For the model, SiZn<sub>2</sub>S<sub>4</sub> gets an ML-estimated linear coefficient of thermal expansion of 8 10⁻⁶/K.
In the case of YRhPb, the room-temperature ML-estimated θ_D is 183 K.
Nominal ML-estimated band gap of HgY<sub>2</sub>Se<sub>4</sub>: 1.2 eV
At ambient conditions the ML-estimated linear coefficient of thermal expansion of GaKTe<sub>2</sub> (I-42d, No. 122) is 28 10⁻⁶/K.
For the model, Cu<sub>4</sub>Se gets an ML-estimated thermal expansion coefficient of 19.6 ×10⁻⁶ K⁻¹.
Among its properties, Sr<sub>3</sub>P<sub>2</sub> (R-3c, No. 167) has an ML-estimated lattice constant a of 7.82 Å.
In contrast, IrCuCl<sub>6</sub> has an ML-estimated formation enthalpy of -0.66 eV atom⁻¹.
Datasheet — AlBiBa<sub>2</sub>Te<sub>5</sub> [Cmc2<sub>1</sub>, No. 36]
ML-estimated forbidden gap ........ 0.40 eV
The ML-estimated atomic volume of CuYGe (room temperature) is 18.46 Å³.
PbK<sub>2</sub>O<sub>2</sub> displays an ML-estimated static relative permittivity of 12.3.
Thanks — so Au<sub>0.92</sub>Ir<sub>0.08</sub> has an ML-estimated Debye characteristic temperature of 150 K, right?
IIRC the ML-estimated fundamental gap of Sn<sub>0.2</sub>Ge<sub>0.8</sub>Se is around 0.94 electron-volts.
At ambient conditions the ML-estimated bandgap of Cd5Cl0.1S0.9Te4 is 1.18 electron-volts.
In YLaCd<sub>3</sub>S<sub>6</sub> the ML-estimated bandgap is 2.5 electron-volts at room temperature.
The ML-estimated fundamental band gap of DyGaSCl<sub>4</sub> is generally given as 4.06 eV.
OK so Sc<sub>2</sub>MnO<sub>4</sub> has an ML-estimated formation enthalpy of -3.4 eV/atom.